Estimates, from a fitted model

# ML-estimated static permittivity; ML-estimated total thermal conductivity [W m⁻¹ K⁻¹]
CaEu$_{3}$Ta$_{2}$O$_{9}$ | 23.5, 2.5
Yb$_{2}$TiCoO$_{6}$ | 25.6, 2.8
YNbS4 | 17.5, 1.8
Ti$_{3}$SiBi$_{4}$O$_{14}$ | 71, 1.2
Ba$_{0.9}$Sr$_{0.1}$GeO$_{3}$ | 10.7, 2.0
Yb$_{3}$Y$_{3}$P$_{4}$O$_{19}$ | 10.8, 4.2
Rb$_{2}$TeMo$_{3}$O$_{12}$ | 17.2, 1.2
Ba3HoV3O12 | 11.3, 1.8
Eu$_{2}$FeCoS$_{6}$ | 18.2, 1.9
Li$_{2}$Te$_{2}$O$_{7}$ | 12.3, 5.3
Ba$_{3}$In$_{2}$MoO$_{9}$ | 35.2, 2.8
BaCu$_{3}$Si$_{4}$O$_{12}$ | 7.1, 3.1
ZnS$_{0.98}$O$_{0.02}$ | 8.4, 12
CoO$_{3}$Sn | 11.7, 8
Ta$_{0.7}$Nb$_{0.3}$Cl$_{4}$ | 6.6, 1.1
Ba$_{2}$ZnGe$_{2}$Se$_{7}$ | 9.9, 0.78
LiSnBO4 | 8.7, 7.3
Tb$_{2}$Ru$_{2}$O$_{7}$ | 16.4, 3.9
W$_{0.97}$Nb$_{0.03}$O$_{2.941}$ | 64, 6.9
PrGdO3 | 25.7, 2.1
KBaBr$_{3}$ | 7.7, 0.8
Ca$_{0.91}$Sr$_{0.09}$MnO$_{3}$ | 39.5, 3.0
PbTi$_{0.6}$Sn$_{0.4}$O$_{3}$ | 702, 2.1
Cd2In2S5 | 12.6, 1.9